These calculated values have been blurred a little, so none is exact

When the V_O defect as a nearest neighbour of one In atom in place of a host Sn atom in rutile SnO2 is calculated with approximate HSE06, the E_B (neutral) is 2.75 eV. When the nearest-neighbour configuration of the Ga_As substitutional defect and substitutional Ga on the As site in zinc-blende GaAs is calculated with approximate HSE06, the charge transition level (+2/+1) below the conduction band minimum is 1.47 eV. When Sr at a site normally held by Hf directly beside the Ta-on-Hf substitution in ferroelectric orthorhombic HfO2 is calculated with approximate HSE06, the complex binding energy for total charge -2 is 0.64 eV. When Si on C's site next to a vacancy of C in 4H-SiC is calculated with approximate HSE06 (remark: Si_C–v_C can rearrange into a lower defect), the position of the +1/0 level above the VBM is 1.22 eV. When an empty Ge lattice site immediately neighbouring the Ge monovacancy in alpha-Ge is calculated with approximate HSE06, the ε(-2/-3) above the valence band maximum is -0.07 eV. We ran approximate HSE06 on a nearest-neighbor pair of a nitrogen vacancy and beryllium in place of one boron atom in h-BN [P63/mmc] and found that its energy gain upon Be_B(-1) + v_N(-1) → Be_B–v_N(-2) is 0.76 eV. When the first-neighbour pair formed by a single O vacancy and Al substituting for La in hexagonal La2O3 is calculated with approximate HSE06, the ε(+2/+1) above the valence band maximum is 4.06 eV. When the Mg_Ga-Si_Ga complex in wurtzite GaN is calculated with approximate HSE06, the charge-neutral pair binding energy is 3.32 eV.